Rough figures, taken from calculations and perturbed at random

- bixbyite Sc2O3, Co(i) in the +1 charge state, unpaired electrons: 2: approximate r2SCAN long-range migration barrier (in all three dimensions) 1.02 eV
- quartz-type GeO2, Pt on interstitial sites in the +2 charge state: approximate r2SCAN long-range migration barrier (along [0 0 1]) 1.17 eV
- ZrO2 in P21/c, interstitial nickel diffusion, monoclinic, charge 0: approximate r2SCAN migration barrier (within the (1 0 0) plane) 1.45 eV
- ZrSiO4 in I41/amd, Sn(i) in charge state 0, zircon-type: approximate HSE06 rate-limiting migration barrier (along [0 0 1]) 0.59 eV
- ZnO, interstitial Ta atoms in charge state +5, wurtzite: approximate HSE06 (remark: In r2SCAN a form with the displaced host atom further from the guest, or the host further rearranged, lies up to 0.8 eV below the lowest compact form) migration energy (within the (0 0 1) plane) 1.91 eV
- silicon, interstitial F atoms, q = -1: approximate HSE06 diffusion barrier (in all three dimensions) 0.7 eV
- polar orthorhombic HfO2, Ni interstitial in charge state +2, unpaired electrons: 2: approximate HSE06 activation energy for migration (along [0 0 1]) 2.17 eV
- CdTe in F-43m, As_Te bound to a nearest-neighbour Te vacancy in charge state +1, zinc-blende: approximate r2SCAN migration barrier (in all three dimensions) 1.84 eV
- β-Si3N4, mobile interstitial Br [+1]: approximate r2SCAN migration barrier (along [0 0 1]) 0.03 eV
- SnO2 in P42/mnm, Ta_Sn–V_Sn complex in the -3 charge state, rutile: approximate HSE06 migration barrier (along [0 0 1]) 3.7 eV
- Al2O3 in R-3c, +2 state of interstitial Ta, corundum, unpaired electrons: 1: approximate r2SCAN hopping barrier for long-range diffusion (along [0 0 1]) 2.77 eV
- Ga2O3 in C2/m, In migration by the vacancy mechanism, β-phase, on Ga's site, paired with a vacancy of Ga, charge -3: approximate r2SCAN (remark: The r2SCAN search in the smaller supercell gave a path whose top lies 0.4 eV above this path's highest saddle in that same cell) long-range migration barrier (along [0 1 0]) 1.81 eV
- rock-salt TaC, Re on Ta moving with a neighbouring V_Ta: approximate r2SCAN (remark: The lowest form has the vacancy as far from the guest as the definition allows, so they may repel, and be kept together only by the definition) migration enthalpy (in all three dimensions) 4.61 eV
- BN in P63/mmc, interstitial Be atoms with charge +2, hexagonal: approximate r2SCAN migration barrier (within the (0 0 1) plane) 0.19 eV
- ZnSe in F-43m, Zr_int in charge state +1, zinc-blende, unpaired electrons: 3: approximate HSE06 (remark: The search reached its limit of time before it had tried every likely hop, so a lower path is likelier than usual; If the spin changes on the way, to 1 unpaired electrons, the barrier in r2SCAN could be as low as 0.78 eV) energy barrier for diffusion (excluding formation) (in all three dimensions) 1.92 eV
- bcc Mo, B interstitial: approximate r2SCAN migration barrier (in all three dimensions) 1.62 eV